All results below come from a machine-learned surrogate that estimates what the named method would give; none is a calculation or measurement. Some random noise has been added.

The entry for a vacancy left by a missing Ge atom and Be on the Si sublattice in adjacent positions in the SiGe, ordered as zinc blende (the real alloy is random) lattice records the ML-estimated HSE06 pair stabilization energy (energy saved by combining two neutral defects into a neutral complex) as 0.7 eV.
Using ML-estimated HSE06, we find that the interstitial detachment energy (cost of moving the added interstitial far from the cluster, all species neutral) for Ge (Fd-3m) containing a single Pd interstitial attached to a vacant site bordered by one P in substitutional positions is 3.39 eV.
If you need the pair binding strength (energy by which the neutral pair lies below its separate neutral constituents) for Al at an interstitial site next to P on the Ge sublattice in SiGe, ordered as zinc blende (the real alloy is random), ML-estimated HSE06 gives about 0.8 eV.
What does ML-estimated HSE06 give for the association energy (energy released on pairing, with all species neutral) of one Na atom in an interstitial position paired with interstitial Na at nearest-neighbour distance in SiGe, ordered as zinc blende (the real alloy is random)? about 0.8 eV.
In the ML-estimated HSE06 description of a defect pair in germanium with Mn occupying one Ge site next to substitutional Sn on the Ge site, the neutral-pair binding energy (positive when the pair is more stable than its separate neutral parts) is 0.31 eV.
Here the attachment energy (one extra neutral interstitial joining a neutral cluster, positive if bound) for the C interstitial attached to a vacancy whose nearest neighbours include four S in silicon is given by ML-estimated HSE06 as 0.5 eV.
When SiGe containing one W atom in an interstitial position and substitutional P on the Si site as nearest neighbours is treated with ML-estimated HSE06, the neutral-pair binding energy is 0.6 eV.
Q: What is the ML-estimated HSE06 pair binding energy for Si with interstitial Nb sitting right next to the Al interstitial (remark: all defects neutral)? A: about 1.0 eV.
Method: ML-estimated HSE06; property: trap binding energy (last interstitial only, all species neutral, positive if trapped); structure: Si containing interstitial Na attached to the dopant-decorated vacancy BiV; value: 2.0 eV.
Applied to Ga at a site normally held by Si adjacent to substitutional Se on the Ge site in SiGe (F-43m), ML-estimated HSE06 gives the pair stabilization energy (energy saved by combining two neutral defects into a neutral complex) as 2.1 eV.
Method: ML-estimated HSE06; property: interstitial trapping energy (energy before capture minus energy after, neutral charge states throughout); structure: a vacancy whose nearest neighbours include four Zn in germanium with a single vanadium interstitial attached; value: 2.21 eV.
In the case of a substitutional Ba atom with the Na-on-Ge substitution as its nearest neighbour in germanium, the defect binding energy (pair and separate parts all uncharged, positive means bound) from ML-estimated HSE06 is 2.6 eV.
The value we adopt for the ML-estimated HSE06 total cluster binding energy of a cluster of two S and two Zn substituted next to a vacancy in Si (Fd-3m) (remark: all defects neutral) is 9.4 eV.
ML-estimated HSE06 puts the trap binding energy (last interstitial only, all species neutral, positive if trapped) for the S2V complex in silicon after capturing O at an interstitial site at 2.5 eV.
The pair binding energy obtained with ML-estimated HSE06 for a complex of substitutional Na and a single Be atom replacing Si at nearest-neighbour separation in silicon (remark: all defects neutral) is 2.4 eV.
Q: What is the ML-estimated HSE06 binding energy (drop in energy from two distant neutral defects to one neutral pair) for H at an interstitial site and Sr substituting for Ge side by side in Ge (Fd-3m)? A: about 2.0 eV.
For the vacancy-centred C2BV cluster in silicon, the total binding energy (neutral cluster relative to all its separate neutral parts, positive if bound) expected from ML-estimated HSE06 is about 1.5 eV.
The attachment energy (one extra neutral interstitial joining a neutral cluster, positive if bound) for an extra Al atom between lattice sites attached to a complex of one vacancy and one Ge on adjoining lattice sites in silicon, according to ML-estimated HSE06, is 6.0 eV.
